Properties predicted by machine learning for possibly hypothetical materials (not calculations).

1. Zn5Se4Te in R3m, Fe on Zn's site: ML-HSE06 (remark: further charges may be stable) (+/0) thermodynamic transition level above the valence band edge 0.03 eV
2. MgInGeAs3 in Cm, monoclinic, substitutional vanadium on the Ge site: ML-r2SCAN+rVV10 with HSE06 band edges (remark: further charges may be stable) (+/0) thermodynamic transition level above the valence band edge 0.01 eV
3. NaSnB5O9 in P2_1/c, monoclinic, antisite Sn on the Na sublattice: ML-r2SCAN with HSE06 band edges (remark: further charges may be stable) (+/0) thermodynamic transition level above the valence band edge 3.87 eV
4. Ba2SnSiAs4 in I-4, tetragonal, As-site vacancy: ML-DD-RSH-CAM (remark: further charges may be stable) (+/0) thermodynamic transition level above the valence band edge 0.67 eV
5. MgAl3Te6As4P2 in P-42_1m, tetragonal, substitutional Li on the Mg site: ML-HSE06 (remark: further charges may be stable) (+/0) thermodynamic transition level above the valence band edge 0.16 eV
6. Na2AuSb in Cmcm, orthorhombic, substitutional Ba on the Au site: ML-r2SCAN+rVV10 with HSE06 band edges (remark: further charges may be stable) (+/0) thermodynamic transition level above the valence band edge 0.65 eV
7. Tl4Y3ScS8 in R-3m, F on S's site: ML-r2SCAN with HSE06 band edges (remark: further charges may be stable) (+/0) thermodynamic transition level above the valence band edge 1.69 eV
8. BaIn2O4 in P2_1/c, monoclinic, substitutional N on the O site: ML-r2SCAN with HSE06 band edges (remark: further charges may be stable) (+/0) thermodynamic transition level above the valence band edge 1.22 eV
9. Ti2Pd2GeSi in Pm, monoclinic, Ti-site vacancy: ML-DD-RSH-CAM (remark: further charges may be stable) (+/0) thermodynamic transition level above the valence band edge 0.25 eV
10. CaF2 in Pnma, Ba on Ca's site: ML-r2SCAN with HSE06 band edges (remark: further charges may be stable) (+/0) thermodynamic transition level above the valence band edge 2.53 eV
11. ZrNiSn in F-43m, cubic, substitutional In on the Sn site: ML-HSE06 (remark: further charges may be stable) (+/0) thermodynamic transition level above the valence band edge 0.01 eV
12. Cd2(SO4)(OH)2 in C2/c, monoclinic, substitutional Cl on the O site: ML-HSE06 (remark: further charges may be stable) (+/0) thermodynamic transition level above the valence band edge 4.02 eV